ML estimates for real and hypothetical materials (not simulated directly):

Within ML-HSE06 hybrid DFT, the (10-1) surface of Sr2CaCu6O9 [P21] (from the bulk band edges) is found to have an ionization energy of 5.29 eV. An isolated Fe impurity in bcc copper was studied in ML-r2SCAN meta-GGA, where its heat of solution from its element equals 0.77 eV. SrMgSe2 [R-3m] was studied in ML-r²SCAN+rVV10, where its predicted band gap equals 2.71 eV. Within ML-r2SCAN meta-GGA, WP4O13 [#2] is found to have a mean lattice thermal conductivity with one isotope of each element at 300 K by the Boltzmann equation in r2SCAN of 2.11 W/(m K). Within ML-r²SCAN+rVV10, amorphous Si63Al37 oxynitride with 41% N (remark: a learned potential made the glass) is found to have a formation energy of -2.19 eV/atom. La4AgSn8 [#25] was studied in ML-r2SCAN meta-GGA, where its shear modulus equals 32.5 GPa. Within ML-r²SCAN+U, RbMn2TlF6 [#2] is found to have a hole mass of 15.0 m_e. Ba3Al14Ga3N19 [#58] was studied in ML-r2SCAN meta-GGA, where its predicted band gap equals 3.18 eV. the TiCl3 bilayer (space group No. 151) was studied in ML-r²SCAN+rVV10 (remark: this method failed a lab check), where its work of separation equals 0.187 J/m². Te21H16O3 [#12] was studied in ML-r²SCAN+rVV10, where its predicted band gap equals 0.68 eV. Ba8Sr4Sb6O3 [I-42d] was studied in ML-r2SCAN meta-GGA, where its hole mass equals 0.44 m_e. Within ML-r2SCAN meta-GGA, the (0001) face of Mg2PtCu3 [#166] is found to have a surface energy of 1.48 J/m².